* NaCeZn3Pt12S17 in Cc, temperature: 300: ML-r2SCAN meta-GGA isotopically pure average lattice thermal conductivity at 300 K (r2SCAN, BTE) 4.1 W/m·K